We used a machine-learned model to estimate what the named method would give for every value below; these are not calculations or measurements. Some random noise has been added.

Surrogate HSE06 defect-pair binding energy for Li at a site normally held by W immediately neighbouring a single vanadium adatom in monolayer WSe2 (remark: all defects neutral): about 3.3 eV.
Here the neutral binding energy (referenced to the two isolated neutral defects, positive if pairing is favoured) for Si2N2O with Li substituting for N sitting right next to substitutional P on the O site is given by surrogate HSE06 as 1.2 eV.
Going by surrogate HSE06, the defect-pair binding energy for a pair of adjacent defects in GaP (F-43m) comprising a single S atom replacing P and substitutional Te on the P site (remark: all defects neutral) should be 0.5 eV.
Surrogate HSE06 puts the binding energy (cost of moving the two defects far apart, all species neutral) for Au at an interstitial site immediately neighbouring the Sc interstitial in In0.5Ga0.5As, with In and Ga in alternate (001) planes (the real alloy is mostly random) at 0.7 eV.
The surrogate HSE06 value of the pair binding energy (neutral charge states, negative if unbound) for the first-neighbour pair formed by Se occupying one P site and Zr at a site normally held by In in InP (F-43m) is 0.61 eV.
If surrogate HSE06 is used for In0.5Ga0.5As, with In and Ga in alternate (001) planes (the real alloy is mostly random) containing an extra B atom between lattice sites and Ru on the Ga sublattice as nearest neighbours, the resulting neutral-state binding energy is 2.5 eV.
